Neither calculated nor measured, every value below is a machine-learned model's estimate of what the named method would find. Some random noise has been added.

The association energy (neutral defects, > 0 is attractive) obtained with ML-predicted hybrid DFT (HSE06) for a pair made of an interstitial Nb atom and a S-on-O substitution (Nb(i)–S(O)) in θ-aluminium oxide is 0.1 eV.
ML-predicted hybrid DFT (HSE06) pair binding energy for 1L MoS2 in which an empty S lattice site has captured a single Au adatom (remark: all defects neutral): 3.2 eV.
Within the ML-predicted hybrid DFT (HSE06) approximation, the Eb (positive if bound) for neutral pair from neutral constituents for titanium at an interstitial site paired with cobalt at an interstitial site (Ti_i–Co_i) in B4 ZnO takes the value 2.2 eV.
System: the S-Cl pair (S_O–Cl_O) in hafnon (HfSiO4); functional: ML-predicted hybrid DFT (HSE06); binding energy (positive if they attract) (between neutral defects): about 0.4 eV.
Checked the ML-predicted hybrid DFT (HSE06) binding energy of the complex (neutral pair from neutral constituents, positive if bound) for Pt_i–Br_C in 4H-carborundum and got 1.5 eV.
System: the Mo interstitial neighboring the S interstitial in wurtzite aluminum nitride (#186); functional: ML-predicted hybrid DFT (HSE06); binding energy of the complex for neutral defects (positive means attraction): 4.6 eV.
The entry for the As–Y complex (As_Zn–Y_Zn) in cubic zinc sulfide records the ML-predicted hybrid DFT (HSE06) binding energy (positive if they attract) (between neutral defects) as 0.48 eV.
The ML-predicted hybrid DFT (HSE06) data give the E_b for neutral pair from neutral constituents (> 0 is attractive) for the F-W pair (F_O–W_i) in rutile (TiO2) as about -0.86 eV.
ML-predicted hybrid DFT (HSE06) predicts the binding energy of the complex for neutral defects (> 0 is attractive) for As on Se's site next to Pt on W's site in 2H-WSe2 (P63/mmc) to be about 0.83 eV.
If ML-predicted hybrid DFT (HSE06) is used for a scandium–barium defect pair (Scᵢ–Ba_La) in A-lanthanum oxide, the resulting E_b for neutral defects (positive means attraction) is 4.61 eV.
In the case of the Nb_N-C_N complex in sinoite (Si2N2O), the binding energy (positive if they attract) (between neutral defects) from ML-predicted hybrid DFT (HSE06) is 1.8 eV.
Method: ML-predicted hybrid DFT (HSE06); property: pairing energy (neutral defects, energy released on pairing); structure: a defect pair of palladium replacing magnesium and hydrogen replacing oxygen (Pd_Mg–H_O) in rock-salt MgO; value: 5.7 eV.
According to ML-predicted hybrid DFT (HSE06), the Eb (positive means attraction) for neutral pair from neutral constituents for a vacancy of N next to interstitial Nb in wurtzite AlN (P63mc) equals about 3.69 eV.
Evaluating the binding energy Eb (neutral defects, energy cost of separating the pair) for interstitial Fe next to interstitial Mo in ZnTe (F-43m) with ML-predicted hybrid DFT (HSE06) gives 2.20 eV.
Note that the ML-predicted hybrid DFT (HSE06) binding energy of the complex (energy cost of separating the pair) for neutral pair from neutral constituents for F_{Te}–C_{Te} in zinc-blende ZnTe is about 2.5 eV.
Estimated binding energy of the complex (positive if bound) for neutral pair from neutral constituents for N on O's site next to N on O's site in HfSiO4 (I41/amd) (ML-predicted hybrid DFT (HSE06)): about -0.6 eV.
